Estimates, from a fitted model

RT ML-estimated static dielectric constant of MgO6SnY2: 18.8

RT ML-estimated fundamental gap of YCd3As3 [P63/mmc]: 0.44 electronvolts

RT ML-estimated Debye temperature of AlCoPd2: 390 K

RT ML-estimated average atomic volume of SrAg2GeO4: 14.58 Å³/atom

RT ML-estimated average atomic volume of NaC6O5F2H5: 10.83 Å³/atom

RT ML-estimated bulk modulus B of Ca3Fe2O6: 144 gigapascals

RT ML-estimated bulk modulus B of Se2SnSr: 39.8 gigapascals

RT ML-estimated workfunction of K2Cd2Ag5I11: 6.2 electronvolts

RT ML-estimated formation enthalpy of Ba2Sc2Ge3O11: -2.93 eV/atom

RT ML-estimated Debye temperature of Ca(NH3)2Br2: 220 K

RT ML-estimated static dielectric constant of Ba2Mg0.9Zn0.1WO6 (Fm-3m, #225): 19.3

RT ML-estimated Young modulus of Zr1.2Ti0.8O4: 202 GPa

RT ML-estimated elastic constant C12 of Zr0.9Hf0.1C0.94: 119 GPa

RT ML-estimated bulk modulus B of Mo3Sb5.11Te1.89: 103 gigapascals

RT ML-estimated Debye temperature of LiAsSn: 260 K

RT ML-estimated thermal conductivity of Sc0.4Yb1.6Si2O7: 2.96 W/(m K)